Surrogate-model predictions

wurtzite GaN (space group P63mc), P substituting for N as a nearest neighbour of substitutional Sr on the Ga site by ML-predicted HSE06 → fixed-charge binding energy for P_N(0) + Sr_Ga(+1) → P_N–Sr_Ga(+1) 0.63 eV
wurtzite BeO (space group P63mc), Cd_Be-Mo_Be complex by ML-HSE06 (remark: shallow levels aren't counted) → thermodynamic charge transition level (0/-1) from the valence band 7.72 eV
diamond-cubic Ge (space group Fd-3m), O_i interstitial beside bismuth replacing a germanium atom by ML-predicted HSE06 → binding energy (Fermi level at mid-gap) 0.01 eV
3C-GaP, nearest-neighbour pair of Ba occupying one Ga site and a single In atom replacing Ga by estimated HSE06 (remark: shallow levels aren't counted) → ε(+1/0) referenced to the valence band edge 0.29 eV
4H-SiC (space group P63mc), vanadium (V, which isn't a vacancy) on C's site next to interstitial C by estimated HSE06 (remark: shallow levels aren't counted) → E(2+/1+) - E_VBM 1.05 eV
zinc-blende InP (space group F-43m), Ca on In's site next to P on In's site by ML-predicted HSE06 → binding energy (positive if they attract) (Ca_In(-1) + P_In(+1) → Ca_In–P_In(0)) 0.51 eV
Y2O3, interstitial Te in charge state +6, bixbyite by surrogate r2SCAN → migration barrier 2.78 eV
CoSi2 (space group Fm-3m), K_Co bound to a nearest-neighbour Co vacancy, fluorite-type by ML-predicted r2SCAN → diffusion barrier 2.72 eV
monoclinic HfO2 (space group P21/c), substitutional Fe on the Hf site next to Mg substituting for Hf by estimated HSE06 → binding energy for Fe_Hf(+1) + Mg_Hf(0) → Fe_Hf–Mg_Hf(+1) 0.54 eV
LaAlO3 (space group R-3c), mobile interstitial N in charge state -1, rhombohedral by ML-r2SCAN → long-range migration barrier 1.28 eV
InGaZnO4 (space group P2/m), Al on In's site next to Sc on In's site, an ordered alloy by estimated HSE06 (remark: shallow levels aren't counted) → energy of the +1/0 transition below the conduction band bottom 2.82 eV
θ-Al2O3 (space group C2/m), one Mn atom in place of a host Al atom with the Mo-on-Al substitution as its nearest neighbour by estimated HSE06 (remark: shallow levels aren't counted) → +1/0 thermodynamic level below the CBM 3.85 eV
silicon, silver on the silicon site next to tellurium replacing a silicon atom by ML-predicted HSE06 → binding energy (positive if they attract) (Ag_Si(0) + Te_Si(+1) → Ag_Si–Te_Si(+1)) 1.68 eV
HfZrO4 (space group Pc), Ti substituting for Hf and W occupying one Hf site side by side, an ordered alloy by ML-predicted HSE06 → energy released by the reaction Ti_Hf(0) + W_Hf(0) → Ti_Hf–W_Hf(0) 0.11 eV
ZB GaAs, Cu-on-Ga substitution paired with a single Li atom replacing Ga at nearest-neighbour distance by ML-HSE06 → complex binding energy for total charge -1 0.33 eV
bixbyite Sc2O3, nearest-neighbour pair of La substituting for Sc and the S_O substitutional defect by ML-estimated HSE06 → pair binding energy at total charge -2 0.46 eV